# Approximate values from a learned model for real and hypothetical materials

Crystal	Space group	Method	D(EF) [per eV per atom]
monoclinic beryllium titanium telluride (BeTiTe4)	No. 12	ML-r2SCAN+rVV10	0.33